At the ML-r²SCAN, quasi-harmonic to first order level, tetragonal Ti₂Fe₃Ni₄ [I4/mmm] shows an average linear CTE at 300 K (r2SCAN) of 10.9 ppm/K. At the ML-r²SCAN, quasi-harmonic to first order level, cubic Ga₁₀SnRu [F4̄3m] shows an average linear CTE at 300 K (r2SCAN) of 16.7 ppm/K. At the ML-r²SCAN+rVV10, quasi-harmonic to first order level, triclinic YGa₃B₄O₁₂ [P1] shows an average linear CTE at 300 K (r2SCAN) of 4.8 ppm/K. According to ML-r²SCAN, quasi-harmonic to first order, tetragonal Ti₅C₄ [I4/m] has an average linear CTE at 300 K (r2SCAN) of 5.6 ppm/K. At the ML-r2SCAN level, trigonal GdY₂N₃ [P3̄m1] shows a mean linear CTE at 300 K of 8.8 ppm/K. At the ML-r²SCAN, quasi-harmonic to first order level, tetragonal SrNiF₆ [P4₂/mcm] shows an average linear CTE at 300 K (r2SCAN) of 19.3 ppm/K. At the ML-r²SCAN, quasi-harmonic to first order level, Pd12InSb3 [P4/mmm] shows an average linear CTE at 300 K (r2SCAN) of 14.5 ppm/K. At the ML-r²SCAN, quasi-harmonic to first order level, hexagonal Mo₂N₃ [P6₃/mmc] shows an average linear CTE at 300 K (r2SCAN) of 4.8 ppm/K. According to ML-r2SCAN, orthorhombic LaGa₃Al₃ [Pmmn] has a mean linear CTE at 300 K of 15.9 ppm/K. At the ML-r2SCAN level, orthorhombic Rh₃Ge [Pmmn] shows a mean linear CTE at 300 K of 10.6 ppm/K. According to ML-r2SCAN, triclinic CaGd₂Be₇SiO₁₃ [P1] has a mean linear CTE at 300 K of 7.2 ppm/K. According to ML-r²SCAN, quasi-harmonic to first order, HfTiO4 [Pca21] has an average linear CTE at 300 K (r2SCAN) of 7.2 ppm/K. According to ML-r²SCAN, quasi-harmonic to first order, orthorhombic Y₃Sc₄ZnGa₁₉Fe₁₈ [F222] has an average linear CTE at 300 K (r2SCAN) of 12.8 ppm/K. At the ML-r2SCAN level, tetragonal YC₄ [P4/mbm] shows a mean linear CTE at 300 K of 9.2 ppm/K. At the ML-r2SCAN level, tetragonal Ni₂PdCuN [P4/mmm] shows a mean linear CTE at 300 K of 10.8 ppm/K. At the ML-r2SCAN level, Y6PtTe5 [P-3m1] shows a mean linear CTE at 300 K of 12.2 ppm/K. According to ML-r²SCAN, quasi-harmonic to first order, monoclinic Mn₂Al₃Fe₃CoB₆ [C2] has an average linear CTE at 300 K (r2SCAN) of 8.9 ppm/K. At the ML-r²SCAN, quasi-harmonic to first order level, triclinic Dy₂In₂TeSeS₄ [P1] shows an average linear CTE at 300 K (r2SCAN) of 9.2 ppm/K. According to ML-r²SCAN, quasi-harmonic to first order, rhombohedral La₃YGa₄N₈ [R3] has an average linear CTE at 300 K (r2SCAN) of 7.0 ppm/K. According to ML-r2SCAN, cubic Ti₇Sn₂ [Im3̄m] has a mean linear CTE at 300 K of 9.7 ppm/K. According to ML-r²SCAN, quasi-harmonic to first order, Co8Sn [I4/mmm] has an average linear CTE at 300 K (r2SCAN) of 12.3 ppm/K. At the ML-r²SCAN+U level, rhombohedral FeReF₆ [R3̄] shows a mean linear CTE at 300 K of 20.9 ppm/K. At the ML-r²SCAN, quasi-harmonic to first order level, tetragonal Zn₃₂PoO₁₆S₁₅ [I4̄] shows an average linear CTE at 300 K (r2SCAN) of 6.1 ppm/K. At the ML-r²SCAN, quasi-harmonic to first order level, rhombohedral Mg₃P₂C₅N₁₂ [R3̄m] shows an average linear CTE at 300 K (r2SCAN) of 5.5 ppm/K. According to ML-r²SCAN, quasi-harmonic to first order, CuAu-type LiBi has an average linear CTE at 300 K (r2SCAN) of 28.4 ppm/K. According to ML-r²SCAN, quasi-harmonic to first order, Pr6Nd4C5N10O10 [P-3m1] has an average linear CTE at 300 K (r2SCAN) of 7.4 ppm/K. At the ML-r2SCAN level, Rb3GaF6 [Fm-3m] shows a mean linear CTE at 300 K of 26.6 ppm/K. According to ML-r²SCAN, quasi-harmonic to first order, H30C23N6O8 [Pbcn] has an average linear CTE at 300 K (r2SCAN) of 22.6 ppm/K. According to ML-r²SCAN, quasi-harmonic to first order, Mg2RhSi2 [P4/mbm] has an average linear CTE at 300 K (r2SCAN) of 11.9 ppm/K. According to ML-r²SCAN, quasi-harmonic to first order, monoclinic Al₂Ge₄SbAs [Cm] has an average linear CTE at 300 K (r2SCAN) of 5.6 ppm/K. According to ML-r²SCAN+rVV10, triclinic silver thioaluminate [P1] has a mean linear CTE at 300 K of 6.9 ppm/K. At the ML-r2SCAN level, ScTiPdPt [F-43m] shows a mean linear CTE at 300 K of 12.1 ppm/K.